# Estimates from a network trained on simulations

Compound & Symmetry & System & Method & Remark & Result \\
\hline
triclinic CaAl2Si2O8 & P-1, #2 & - & ML-r2SCAN & without LO-TO splitting & maximum zone-center phonon frequency (no LO-TO splitting) 1117 cm^-1 \\
Pmn21 Cu2CdGeS4(110) on R-3m LaCuO2(11-20) & - & - & ML-r2SCAN+rVV10 with HSE06 band edges & - & ΔEv (film relative to the substrate) 0.57 eV \\
tetragonal Sr3Pd2H9(110) surface & I4/mmm, #139 & - & ML-r2SCAN & - & surface energy σ 0.57 J/m² \\
I4/mmm La2O2Te(103) on Fd-3m C(111), fit 3 & - & - & ML-r2SCAN+rVV10 with HSE06 band edges & - & ΔEv (film relative to the substrate) 0.65 eV \\
rhombohedral LiPb(10-11)/tetragonal HfO2(001) junction & - & - & ML-r2SCAN+rVV10 & this method failed a lab check & work of separation 0.99 J/m² \\
CsNaFeMoS4 & C2 & - & ML-r2SCAN+rVV10 & - & hole mass 4.0 m₀ \\
trigonal MgAl3 & P-31c, #163 & - & ML-r2SCAN & - & resistivity ρ at 300 K 4.38 μΩ·cm \\
junction between Ga0.125In0.875As and In0.5Ga0.5As0.3125Sb0.6875, pseudomorphic on In0.875Ga0.125As(001) & - & - & ML-HSE06 + SOC & this method failed a lab check & ΔEc (second layer relative to the first layer) 0.52 eV \\
junction between GaSb0.625As0.375 and Al0.625Ga0.375As0.3125Sb0.6875, pseudomorphic on InP(001) & - & - & ML-HSE06 + SOC & this method failed a lab check & ΔEv (first layer relative to the second layer) 0.20 eV \\
Rb2MgGeTe4 & I-42m & - & ML-r2SCAN+rVV10 & - & hole mass 0.89 m₀ \\
Sr2BN2F & Pnma & Se on N's site & ML-DD-RSH-CAM & further charges may be stable & (0/-) thermodynamic transition level above the valence band edge 3.79 eV \\
triclinic Ge30H32N2O2S2Si2 & P-1, #2 & - & ML-r2SCAN+rVV10 & - & hole mass 1.59 m₀ \\